# Properties predicted by machine learning (not first-principles results)

ML-r²SCAN+rVV10 with HSE06 band edges run on Fm-3m SrCl2(110) on I-42d CdSnAs2(110), fit 2 finished: hole barrier from the film into the substrate = -3.29 eV
ML-r²SCAN+rVV10 with HSE06 band edges run on SrCN2 (11-20) deposited on BaMg2Bi2 (10-11) finished: hole barrier from the film into the substrate = -2.95 eV
ML-r²SCAN+rVV10 with HSE06 band edges run on Fm-3m HoN(100) on C2/m BaBiO3(111) (remark: 4f levels left out) finished: hole barrier from the film into the substrate = 0.32 eV
ML-r²SCAN+rVV10 with HSE06 band edges run on GdAlO3 (001) deposited on RbDyO2 (10-14) (remark: 4f levels left out) finished: hole barrier from the film into the substrate = -0.40 eV
ML-r²SCAN+rVV10 with HSE06 band edges run on LaN (100) deposited on Ga4GeO8 (20-1) finished: hole barrier from the film into the substrate = 4.31 eV
ML-r²SCAN+rVV10 with HSE06 band edges run on CaMg2Sb2 (0001) deposited on La2Hf2O7 (110) finished: hole barrier from the film into the substrate = 4.08 eV
ML-r²SCAN+rVV10 with HSE06 band edges run on Ca5P3O12F (0001) deposited on BP (111)B finished: hole barrier from the film into the substrate = -3.28 eV
ML-r²SCAN+rVV10 with HSE06 band edges run on NaBr (100) deposited on Cu3VSe4 (100) finished: hole barrier from the film into the substrate = -2.04 eV